Estimates, from a fitted model

For each compound: ML-estimated direct gap [electron volts]; ML-estimated polycrystalline bulk modulus [GPa]; ML-estimated enthalpy of formation from the elements [eV per atom]
Ge3P3Rh = 1.4 110 -0.41
GeS0.7Se0.3 = 1.4 38 -0.34
ZnCd3Se4O12 = 5.1 53 -1.21
ordered GeSe0.25S0.75 = 1.5 38 -0.34
S0.9Te0.1F4 = 5.6 8 -1.71
B0.15Si0.85 = 1.1 110 0.04
NbOs0.25Fe0.75Sb = 1.4 160 -0.33
CuSe4W = 1.0 33 -0.34
Cs2NaBiBr4.8I1.2 = 3.2 15 -1.43
Ag3AlS3 = 2.3 47 -0.55
FePrS3 = 0.9 77 -1.51